These notes report only estimates from a machine-learned model of what the named methods would give, not calculations or measurements. Some random noise has been added.

Question: For a dopant-vacancy complex of composition BV in diamond cubic Si with one chromium atom in an interstitial position attached (remark: all defects neutral), what is the interstitial trapping energy in ML-predicted HSE06? Answer: 4.1 eV.
For Ga on Si's site next to Sb on Ge's site in zinc-blende SiGe (F-43m, an ordered alloy), we find the ML-predicted HSE06 pair binding energy for neutral defects (positive = bound) to be about 1.59 eV.
We consider the Sb_Si substitutional defect sitting between the Pt film and the SiGe(110) surface (remark: an idealized interface), for which the ML-predicted r2SCAN segregation energy is -1.0 eV.
ML-predicted HSE06 puts the interstitial detachment energy (cost of moving the added interstitial far from the cluster, all species neutral) for the defect in diamond-cubic Ge (#227) made by adding a single hafnium interstitial to a monovacancy with one P substituted in its first shell at about 3.5 eV.
As for an interstitial hydrogen atom added to a vacancy with one Te on neighbouring lattice sites in diamond cubic Si (Fd-3m) (remark: all defects neutral), the interstitial-to-cluster binding energy with ML-predicted HSE06 comes out at 2.8 eV.
